Estimated by a model fitted to DFT

{"formula": "GeO2", "case": "vacancy-assisted C on O sites (with V_O) [-2], α-quartz", "xc": "ML-estimated r2SCAN", "rate-limiting migration barrier [eV]": 3.42}
{"formula": "LaAlO3", "case": "+3 state of Fe_int, rhombohedral", "xc": "estimated r2SCAN", "diffusion barrier [eV]": 2.04}
{"formula": "α-GaN", "case": "first-neighbour pair formed by an interstitial O atom and substitutional Cd on the Ga site", "xc": "ML-HSE06", "fixed-charge binding energy for Cd_Ga(0) + O_i(0) → Cd_Ga–O_i(0) [eV]": 0.73}
{"formula": "monoclinic HfO2", "sg": "P21/c", "case": "vacancy of O next to interstitial Mn", "xc": "ML-HSE06", "charge-conserving binding energy for v_O(0) + Mn_i(0) → v_O–Mn_i(0) [eV]": 1.24}